TlYO3 (P6_3cm) was studied in ML-HSE06 hybrid DFT, where its estimated band gap equals 2.27 eV.

C12H11CdN9O3 (C2) was studied in ML-HSE06 hybrid DFT, where its estimated band gap equals 4.67 eV.

BaSrO3 (P4/nmm) was studied in ML-HSE06 hybrid DFT, where its estimated band gap equals 3.92 eV.

Within ML-HSE06 hybrid DFT, PCaO(OH) (Cmcm) is found to have an estimated band gap of 4.06 eV.

Within ML-HSE06 hybrid DFT, Y2Ti12GaSn3N6 (P2_1/m) is found to have an estimated band gap of 0.00 eV.

Within ML-HSE06 hybrid DFT, BaSrLi3Zn3F13 (Pbcn) is found to have an estimated band gap of 7.27 eV.

Cs2Hg2USe5 (P2/c) was studied in ML-HSE06 hybrid DFT, where its estimated band gap equals 2.09 eV.

Within an ML model of an optimally tuned hybrid with spin-orbit coupling, Li3Pt(CO4)2·2H2O (P1) is found to have an estimated band gap of 4.47 eV.

TlSrVO4 (P31c) was studied in ML-HSE06 hybrid DFT, where its estimated band gap equals 4.60 eV.

Within ML-HSE06 hybrid DFT, RuSiO4 (Cmmm) is found to have an estimated band gap of 1.80 eV.

Ti12Mn2Sn3Se27 (Imm2) was studied in ML-HSE06 hybrid DFT, where its estimated band gap equals 0.00 eV.

Within ML-HSE06 hybrid DFT, YHf6RhN6O6 (P-3m1) is found to have an estimated band gap of 2.60 eV.

Mg3Ta2N4 (R-3m) was studied in ML-HSE06 hybrid DFT, where its estimated band gap equals 0.00 eV.

Within ML-HSE06 hybrid DFT, NLi4FeSiO4·Li2O (Pc) is found to have an estimated band gap of 3.98 eV.

Na2PbCeSe4 (P2/m) was studied in ML-HSE06 hybrid DFT, where its estimated band gap equals 1.00 eV.

C4H4AgF4Cl2NbO (Cmce) was studied in ML-HSE06 hybrid DFT, where its estimated band gap equals 3.10 eV.

LaThNiCuSi2 (P3m1) was studied in ML-HSE06 hybrid DFT, where its estimated band gap equals 0.00 eV.

BaCuInS3 (Pbcm) was studied in ML-GW (G0W0@r2SCAN), where its estimated band gap equals 1.49 eV.

RuSO4 (P2_1/m) was studied in ML-HSE06 hybrid DFT, where its estimated band gap equals 2.74 eV.

In2(PF6)F2 (P-3m1) was studied in ML-HSE06 hybrid DFT, where its estimated band gap equals 0.08 eV.

Within ML-HSE06 hybrid DFT, BiNi2Po2 (P63/mmc) is found to have an estimated band gap of 0.00 eV.

AcLi6ZrO6 (P-1) was studied in ML-HSE06 hybrid DFT, where its estimated band gap equals 0.95 eV.

Sc3AuCN (P-3m1) was studied in ML-HSE06 hybrid DFT, where its estimated band gap equals 0.00 eV.

Lu2EuO3Cl3 (P2_1/m) was studied in ML-GW (G0W0@r2SCAN), where its estimated band gap equals 2.71 eV.